Compound; Symmetry; Theory; Result
Sc4Sb3; I-43d; ML-r²SCAN, quasi-harmonic to first order; mean linear thermal expansion at 300 K by r2SCAN 13.2 10⁻⁶/K
TiAg2; P63/mmc; ML-r²SCAN, quasi-harmonic to first order; mean linear thermal expansion at 300 K by r2SCAN 15.4 10⁻⁶/K
Sr2Si; Fm-3m; ML-r²SCAN; mean linear thermal expansion at 300 K 13.2 ppm/K
Sc2MgNi3; P4/mmm; ML-r²SCAN, quasi-harmonic to first order; mean linear thermal expansion at 300 K by r2SCAN 13.8 10⁻⁶/K
Nb5In3Cu12Au4; Cccm; ML-r²SCAN, quasi-harmonic to first order; mean linear thermal expansion at 300 K by r2SCAN 12.4 10⁻⁶/K
Co2Ge; P-3m1; ML-r²SCAN; mean linear thermal expansion at 300 K 14.7 ppm/K
Ba3Rh2MoS9; P63/mmc; ML-r²SCAN, quasi-harmonic to first order; mean linear thermal expansion at 300 K by r2SCAN 15.5 10⁻⁶/K
Be2Si2Sn3As9P3; P63mc; ML-r²SCAN; mean linear thermal expansion at 300 K 5.7 ppm/K